Crystal, Space group, Functional, Predicted band gap [eV]
tetragonal ordered TiSiSe0.5S0.5, P4mm, ML-DFT-HSE06, 0.00
monoclinic ordered ZnIn0.875Al0.125Se2Cl, P2, ML-DFT-HSE06, 2.31
cubic RbClO4 (rubidium perchlorate), Fm-3m, ML-DFT-HSE06, 7.71
monoclinic Na4OF2, C2/m, ML-DFT-HSE06, 3.25
monoclinic C10H18BaN2O18, C2/m, ML-DFT-HSE06, 4.59
Ba4Zn3CoSn4F24, P3, ML-DFT-HSE06, 4.37
triclinic U3RhSr8F44, P1, ML-DFT-HSE06, 2.23
monoclinic (KO)F·4HF, Cc, ML-DFT-HSE06, 7.72
Li9Sr3(PO4)4F3, P63, ML-DFT-HSE06, 7.38
K2ZnSn, Cmcm, ML-DFT-HSE06, 0.60
hexagonal CsAlF4 (cesium tetrafluoroaluminate), P-62m, ML-DFT-HSE06, 9.41
orthorhombic TlScO8N2, P212121, ML-DFT-HSE06, 3.52
Ba3NaTa4AlO15, C2/m, ML-DFT-HSE06, 3.95
C6H14N4O6Zn, P-6m2, ML-DFT-HSE06, 5.67
tetragonal C15H11NO2, P4/n, ML-DFT-HSE06, 3.73
tetragonal Na8N2Po, I41md, ML-DFT-HSE06, 0.91
monoclinic TiMgKBr6, Cc, ML-DFT-HSE06, 2.61
CaCeHfPN5, Fmmm, ML-GW (G0W0 from HSE06), 2.00
monoclinic Ga3Ac4BH24, P2/c, ML-DFT-HSE06, 4.24
trigonal SnTl2O, P3121, ML-DFT-HSE06, 0.08
MgAl2SiAs4, I-4, ML-DD-RSH-CAM, 2.08
Ba2Sr4Se2Br4OF2, P-1, ML-DFT-HSE06, 4.18
trigonal H3YFe2Zr2N6, P3m1, ML-DFT-HSE06, 1.40
tetragonal Al3CaLiN4, P42/m, ML-DFT-HSE06, 4.30
LiNiTi(PO4)2, P21/m, ML-DFT-HSE06, 2.75
tetragonal BeLiCsSe2, I-4m2, ML-DFT-HSE06, 3.53
monoclinic RuMoAl2NaCl14, P21/c, ML-DFT-HSE06, 2.13
monoclinic GaSrCl5, C2/c, ML-DFT-HSE06, 5.47
half-Heusler CoHfAs, -, ML-G0W0 with spin-orbit coupling, 1.50
triclinic GaBa2RbSe4, P-1, ML-DFT-HSE06, 3.12
Sn3O2F2, P32, ML-DFT-HSE06, 2.89
monoclinic NbSi4, C2/c, ML-HSEsol, 0.00